Formula	Symmetry	Case	Theory	Remark	Result
FeTeO4	Pnma	-	ML-r²SCAN+U and HSE06	-	static dielectric constant ε_0 11.5
BaY2MgO5	#14	-	ML-r2SCAN	-	high-frequency dielectric constant 3.96
Gd3Cu4Ge4	Immm	(001) surface	ML-r2SCAN	-	electron work function 3.11 eV
Li4MgCd2	#166	-	ML-r²SCAN, quasi-harmonic to first order	-	average linear CTE at 300 K (r2SCAN) 30.6 ppm/K
Gd6MoO12	R-3	(10-11) surface	ML-r2SCAN	-	surface energy σ 1.13 J/m²
a-Ge–Al–O–N (31.2 at.% Ge, 6.9 at.% Al, 40.2 at.% O and 21.7 at.% N)	-	-	ML-HSE06	a learned potential made the glass	predicted bandgap energy with band tails included 3.57 eV
ScB12–In2AsP (001) interface	-	-	ML-r2SCAN	-	interface energy per unit area 1.41 J/m²
Sr8Ga2Rh	Pmm2	-	ML-r2SCAN	-	ħω_p 1.65 eV
Sr2RuH6(100)	#225	-	ML-r2SCAN	-	E_vac − E_VBM 3.78 eV
LaRuGe3	I4mm	(100) surface	ML-RPBE	-	RPBE-calculated carbon adsorption energy ΔE_C* 2.50 eV
a-Si–Al–O–N (26.9 at.% Si, 9 at.% Al, 57.7 at.% O and 6.4 at.% N)	-	-	ML-r2SCAN	a learned potential made the glass	formation energy per atom -2.72 eV per atom
crystalline Ti3HfN4 on amorphous Al2O3	-	-	ML-r2SCAN	a learned potential made the glass	work of separation W_sep without relaxation 1.37 J/m²
ZnRhP	#62	Vac_{Zn} migration, path: the easiest	ML-r²SCAN on a learned potential's paths	-	migration energy ΔE_m 0.80 eV
monolayer TiS3 on Cu(111)	-	-	ML-r²SCAN+rVV10 with HSE06 band edges	this method failed a lab check	E_c − E_F at the interface 0.19 eV
Ti2CoNi2Ga(10-10)	#164	-	ML-r2SCAN	-	electron work function 4.18 eV
tetragonal KN3 (100)/phase III KNO3 (11-20) heterostructure	-	-	ML-r²SCAN+rVV10 with HSE06 band edges	-	valence band offset (KN3 relative to KNO3) 1.67 eV